Estimates, from a fitted model

Columns: ML-estimated Young's modulus [GPa]; ML-estimated melting temperature T_m [K]
Ba₂C₅ is 34 1431
V₀.₀₅Zr₀.₉₅P₂ is 210 1828
Sc₀.₈Yb₁.₂Si₂O₇ is 200 2172
Hf₃MgC₂ [P6₃/mmc] is 240 2559
In₁₂₆Sb₁₃ [P6₃/mmc] is 24 419
CdH4C4Cl8 is 13 333
Pt₀.₇₃Rh₀.₂₇ is 220 1888
ZrCoAs [F-43m] is 240 1987
VFeP is 320 1816
MnTi3C2 is 260 2210
AlSiW₂ is 290 2069
Nb₂SnIr is 190 2029
Gd₅Mg₅Si₆Fe₄Pt₁₂ is 160 1674
Ta₀.₃₃Fe₀.₂₂Sn₀.₄₀₅Ge₀.₀₄₅ is 170 1505
Si₂H₉N₂Cl is 16 348
Na₆Sn₈Se₆S₅ is 42 908
ZrAl₈Fe₄ is 210 1665
Zr0.0325Ti0.6175Ta0.11V0.24C is 460 2861
Te₃BClO is 27 692
GdMn₂.₆₈Cu₃.₃₂Ge₆ is 160 1207
Fe₃.₀₇Ge₀.₉₃N₀.₈₆ is 210 1314
MnZnFeO₄ is 170 1637
Er₂Tm₂Lu₂Si₆O₂₁ is 180 2135
Nb₀.₉₄V₀.₀₆C is 480 3469